Estimates, from a fitted model

# ML-estimated linear thermal expansion coefficient [10⁻⁶/K]; ML-estimated polycrystalline bulk modulus [GPa]; ML-estimated total thermal conductivity [W/m·K]; ML-estimated melting point T_m [K]
Sc6.23Cr0.77P3, 11.7 94 3.28 1957
Nb0.99Zr0.01N0.98, 6.3 294 60 2777
Be2 K18 N3 Nb3 O14, 23.9 42.0 1.00 1107
Cd3 O6 Rh1 Sc1, 11.0 160 2.33 1748
Na0.72K1.28Ni2TeO6, 19.1 75 2.58 1525
Mn3In0.98Al0.02N0.89, 14.8 112 6.8 1359
Ni1 O3 Os1, 7.3 213 8.2 1557
Ba3La2Hg6, 19.4 34.9 9.5 1102
Al2 C3 Mo2, 7.2 203 17.4 2067
Ba2 Fe3 Nd1 O8, 11.5 133 3.32 1845
Al1 Mn2 Na1 O6, 10.2 125 4.39 1549
Os0.85Ir0.15 (P63/mmc), 5.1 397 81 3061
F6 Si1 Zn1, 22.3 28.6 3.97 827
CaSn2, 18.0 39.3 11.4 1069
B2 P4 Zn3, 7.6 87 7.3 1339
La1 Sb3, 14.9 51 11.8 1316
Cr1 Pb1 S4, 11.9 40.2 1.65 1087
Li0.3Mg0.7, 35.2 28.9 100 755
H2 Ho2 Mo6 O20 Te3, 13.4 45.4 1.80 1096
As2 K2 La2 S9, 21.0 25.0 1.06 1074
F9 Fe2 Rb3, 22.6 32.4 2.28 951
Ba2LaTaO6 (C2/m), 7.4 130 1.74 2523
H4 O5 Rb1 Sb1 (P-1), 22.6 30.4 1.33 771
TaN0.094C0.846, 6.7 336 31.6 3554
Nb5SiGa2, 8.6 182 16.4 2129
C1 Mo1, 4.9 351 130 2913
N4 Re3, 4.9 294 22.6 1897
K4PbI6, 37.8 11.3 0.419 772
SnAg6Zn10, 21.5 90 44.4 872
Eu2 Ge2 O7, 5.8 123 4.37 1757
Ca3 Cu4 O15 Si4, 8.0 102 3.62 1612
Hf0.61Ta0.39, 6.5 118 14.4 2219